Within ML-r2SCAN, Ca and Cu on each other's sites in CaCuF4 (I4/mcm) (charge: 0) is found to have a swap energy ΔE$_{swap}$ for two nearby atoms of 1.8 eV.
Within ML-r2SCAN, the (Ge_N + N_Ge) defect complex in Ge$_{3}$NV$_{5}$ (P6$_{3}$/mcm, no. 193) (charge: 0) is found to have a swap energy ΔE$_{swap}$ for two nearby atoms of 3.6 eV.
The (Be_Al + Al_Be) defect complex in Al$_{10}$BBeNdO$_{19}$ (R3m, no. 160) (charge: 0) was studied in ML-r2SCAN, where its swap energy ΔE$_{swap}$ for two nearby atoms equals 0.7 eV.
Within ML-r2SCAN+U, the (O_Nb + Nb_O) defect complex in Nb$_{6}$O$_{11}$V$_{3}$ (P1, no. 1) (charge: 0) is found to have a swap energy ΔE$_{swap}$ for two nearby atoms of 5.9 eV.
Within ML-r2SCAN, one lutetium and one vanadium atom with their lattice sites swapped in LuO$_{4}$V (I4$_{1}$/a, no. 88) (charge: 0) is found to have a swap energy ΔE$_{swap}$ for two nearby atoms of 4.7 eV.
Within ML-r2SCAN+rVV10, the (Si_Zn + Zn_Si) defect complex in SiTe$_{4}$Zn$_{2}$ (P$\bar{4}$2m, no. 111) (charge: 0) is found to have a swap energy ΔE$_{swap}$ for two nearby atoms of 1.2 eV.
Within ML-r2SCAN+rVV10, the (Y_O + O_Y) defect complex in O$_{3}$Y (Cmcm, no. 63) (charge: 0) is found to have a swap energy ΔE$_{swap}$ for two nearby atoms of 6.0 eV.
The (S_Te + Te_S) defect complex in SSiTe$_{3}$ (P4/mmm, no. 123) (charge: 0) was studied in ML-r2SCAN+rVV10, where its swap energy ΔE$_{swap}$ for two nearby atoms equals 0.1 eV.
Al and Ru on each other's sites in RuAl2 (Fddd) (charge: 0) was studied in ML-r2SCAN, where its swap energy ΔE$_{swap}$ for two nearby atoms equals 4.5 eV.
Within ML-r2SCAN, the (Mg_Pt + Pt_Mg) defect complex in MgPt (Fddd, no. 70) (charge: 0) is found to have a swap energy ΔE$_{swap}$ for two nearby atoms of 2.2 eV.
The (Ni_Cu + Cu_Ni) defect complex in Au$_{8}$Cu$_{2}$Ni (C2/m, no. 12) (charge: 0) was studied in ML-r2SCAN, where its swap energy ΔE$_{swap}$ for two nearby atoms equals 0.1 eV.
Within ML-r2SCAN, the (Pt_Ni + Ni_Pt) defect complex in double perovskite La$_{2}$NiO$_{6}$Pt (charge: 0) is found to have a swap energy ΔE$_{swap}$ for two nearby atoms of 1.7 eV.
The (C_Ti + Ti_C) defect complex in Au$_{2}$C$_{3}$Ti$_{4}$ (P$\bar{3}$m1, no. 164) (charge: 0) was studied in ML-r2SCAN, where its swap energy ΔE$_{swap}$ for two nearby atoms equals 8.9 eV.
Within ML-r2SCAN, the (Al_Rh + Rh_Al) defect complex in AlRh (Pm$\bar{3}$m, no. 221) (charge: 0) is found to have a swap energy ΔE$_{swap}$ for two nearby atoms of 4.3 eV.
The (Gd_Nb + Nb_Gd) defect complex in M-GdNbO$_{4}$ (charge: 0) was studied in ML-r2SCAN, where its swap energy ΔE$_{swap}$ for two nearby atoms equals 2.6 eV.
Within ML-r2SCAN+U, the (Mg_Nb + Nb_Mg) defect complex in 1:2 ordered perovskite Ba$_{3}$MgNb$_{2}$O$_{9}$ (charge: 0) is found to have a swap energy ΔE$_{swap}$ for two nearby atoms of 1.3 eV.
The (Pd_Sn + Sn_Pd) defect complex in Na$_{6}$PdSn$_{2}$ (R$\bar{3}$m, no. 166) (charge: 0) was studied in ML-r2SCAN, where its swap energy ΔE$_{swap}$ for two nearby atoms equals 0.9 eV.
Al and Pr on each other's sites in PrAl2N3 (Cmc21) (charge: 0) was studied in ML-r2SCAN, where its swap energy ΔE$_{swap}$ for two nearby atoms equals 4.0 eV.
Within ML-r2SCAN, the (La_Sn + Sn_La) defect complex in AgIn$_{3}$La$_{24}$Sn$_{4}$ (Cm, no. 8) (charge: 0) is found to have a swap energy ΔE$_{swap}$ for two nearby atoms of 0.8 eV.
The (Sn_Te + Te_Sn) defect complex in ordered SnTe$_{0.2}$S$_{0.8}$ (Pnma, no. 62) (charge: 0) was studied in ML-r2SCAN+rVV10, where its swap energy ΔE$_{swap}$ for two nearby atoms equals 1.9 eV.
Within ML-r2SCAN+U, the (Sr_Fe + Fe_Sr) defect complex in Ca$_{3}$Fe$_{4}$O$_{10}$Sr (P$\bar{1}$, no. 2) (charge: 0) is found to have a swap energy ΔE$_{swap}$ for two nearby atoms of 2.8 eV.
Within ML-r2SCAN, the (Ag_Na + Na_Ag) defect complex in Ag$_{2}$Na$_{4}$PSb (Amm2, no. 38) (charge: 0) is found to have a swap energy ΔE$_{swap}$ for two nearby atoms of 1.0 eV.
Within ML-r2SCAN, the (Rh_As + As_Rh) defect complex in As$_{4}$Ni$_{2}$Rh$_{2}$Ti$_{3}$ (Pm, no. 6) (charge: 0) is found to have a swap energy ΔE$_{swap}$ for two nearby atoms of 1.9 eV.
Al and O on each other's sites in O3Al (Pm-3n) (charge: 0) was studied in ML-r2SCAN, where its swap energy ΔE$_{swap}$ for two nearby atoms equals 5.6 eV.
Within ML-r2SCAN, the (In_Pd + Pd_In) defect complex in In$_{7}$Pd$_{3}$ (Im$\bar{3}$m, no. 229) (charge: 0) is found to have a swap energy ΔE$_{swap}$ for two nearby atoms of 1.9 eV.
The (Al_Sb + Sb_Al) defect complex in AlO$_{4}$Sb (P2/c, no. 13) (charge: 0) was studied in ML-r2SCAN, where its swap energy ΔE$_{swap}$ for two nearby atoms equals 1.5 eV.
Within ML-r2SCAN, Ta and Sc on each other's sites in Sc3TaB6 (Amm2) (charge: 0) is found to have a swap energy ΔE$_{swap}$ for two nearby atoms of 0.5 eV.
Within ML-r2SCAN, the (Ge_Pd + Pd_Ge) defect complex in Ge$_{4}$La$_{3}$Pd$_{4}$ (Immm, no. 71) (charge: 0) is found to have a swap energy ΔE$_{swap}$ for two nearby atoms of 0.6 eV.
Within ML-r2SCAN+rVV10, S and Zn on each other's sites in Zn4SSe3 (R3m) (charge: 0) is found to have a swap energy ΔE$_{swap}$ for two nearby atoms of 6.4 eV.
Within ML-r2SCAN, the (Lu_Hf + Hf_Lu) defect complex in HfLu$_{2}$O$_{4}$S$_{5}$Zn$_{4}$ (I$\bar{4}$m2, no. 119) (charge: 0) is found to have a swap energy ΔE$_{swap}$ for two nearby atoms of 0.7 eV.
Within ML-r2SCAN+rVV10, the (Fe_Te + Te_Fe) defect complex in FeTe$_{2}$ (P6$_{3}$/mmc, no. 194) (charge: 0) is found to have a swap energy ΔE$_{swap}$ for two nearby atoms of 3.3 eV.
The (Rh_Mn + Mn_Rh) defect complex in MnRh$_{3}$ (Fm$\bar{3}$m, no. 225) (charge: 0) was studied in ML-r2SCAN, where its swap energy ΔE$_{swap}$ for two nearby atoms equals 0.1 eV.